Estimated by a model fitted to DFT

Formula; Functional; Remark; Work of separation [J/m²]
Pnnm CrB4(101) on P4/nmm TmOI(001); ML-estimated r²SCAN+rVV10; this method failed a lab check: work of separation; 0.57
Fm-3m SrO(100) on P4/nmm Ba2OTe(001); ML-estimated r²SCAN+rVV10; -; 0.38
F-43m GaAs(111)A on R-3m Ba2PCl(0001); ML-estimated r²SCAN+rVV10; -; 0.6
Sr(111) on Ti2N(110) (anti-rutile structure); ML-estimated r²SCAN+rVV10; this method has passed no lab check, and failed one on pairs that react; 1.62
interface between TiN(001) and α-cristobalite-type SiO2(111); ML-estimated r²SCAN+rVV10; this method failed a lab check: a work of adhesion's change between two substrates; 1.52
Pm-3m Ba3SnO(100)/Pm-3m HfRu(110) stack; ML-estimated r²SCAN+rVV10; -; 1.94
P63/mmc NiSb(0001) on Fm-3m LaTe(100); ML-estimated r²SCAN+rVV10; -; 2.13
P6_3/mmc Zr(0001)/Cmcm YGe(001) stack; ML-estimated r²SCAN+rVV10; -; 2.64
C2/m Hf2Te(001) on P6/mmm YCu5(10-10); ML-estimated r²SCAN+rVV10; -; 1.61
I41/a SrMoO4(001) on P4/nmm BiOCl(001); ML-estimated r²SCAN+rVV10; -; 0.56
interface between Pd(111) and Sc-ended ScB2(0001); ML-estimated r²SCAN+rVV10; this method has passed no lab check, and failed one on pairs that react; 5
Ibam Ti6Ge5(010)/Pm-3m NdZn(100) stack; ML-estimated r²SCAN+rVV10; -; 2.74
Fm-3m MnS(100)/P-43m Cu3VS4(110) stack; ML-estimated r²SCAN+rVV10; -; 0.77
P-4m2 CdZnTe2(112) [zincblende (110)]/Fd-3m ZnRh2O4(110) stack; ML-estimated r²SCAN+rVV10; -; 1.58
Pm-3m PrMg(110)/Pnma YScO3(001) stack; ML-estimated r²SCAN+rVV10; this method failed a lab check: work of separation; 1.78
Pm-3m ScPt(110) on Im-3m Na(100); ML-estimated r²SCAN+rVV10; -; 0.98
Im-3m W(110)/I-42d MgGeP2(101) stack; ML-estimated r²SCAN+rVV10; this method failed a lab check: work of separation; 2.99
P4/mmm CoPt(001)/I-4 ZnAl2Te4(100) stack; ML-estimated r²SCAN+rVV10; this method failed a lab check: work of separation; 1.93
Pm-3m LaSn3(100)/Fm-3m ThN(100) stack; ML-estimated r²SCAN+rVV10; -; 1.74
P6_3/mmc Tc(10-11)/R-3m B13C2(0001) stack; ML-estimated r²SCAN+rVV10; -; 5.17
Fm-3m YP(100)/I4_122 CdAs2(100) stack; ML-estimated r²SCAN+rVV10; this method failed a lab check: work of separation; 0.82
R-3m PtCoO2(0001) on Pm-3m ScPt3(111); ML-estimated r²SCAN+rVV10; -; 5.42
P4mm BaTiO3(100)/R-3m CaGa2As2(10-14) stack; ML-estimated r²SCAN+rVV10; -; 1.14
interface between Y(0001) and ε-TaN-type TaN(11−20); ML-estimated r²SCAN+rVV10; this method has passed no lab check, and failed one on pairs that react; 3.42
R-3m Ti8C5(01-12)/P4_2/mnm GeO2(100) stack; ML-estimated r²SCAN+rVV10; this method failed a lab check: work of separation; 2.7
P6_3/mmc ZrNi3(0001)/P-3m1 HfTe2(0001) stack; ML-estimated r²SCAN+rVV10; -; 1.34
Pnma SrRuO3(010) on Fm-3m YP(100); ML-estimated r²SCAN+rVV10; -; 3.43
P6_3/mmc Sr(0001)/Pca2_1 ZrO2(100) stack; ML-estimated r²SCAN+rVV10; this method failed a lab check: work of separation; 1.36
Pmmn Cu3Sn(100)/Pm-3m ScPt3(111) stack; ML-estimated r²SCAN+rVV10; -; 3.5
P4/mmm MnPt(001)/P4/mmm TiAl(101) stack; ML-estimated r²SCAN+rVV10; -; 4
Pm-3m LaMg(100)/I-42d MgSiAs2(101) stack; ML-estimated r²SCAN+rVV10; this method failed a lab check: work of separation; 2.35
P-6m2 WC(10-10)/Pnma LaLuO3(100) stack; ML-estimated r²SCAN+rVV10; this method failed a lab check: work of separation; 1.79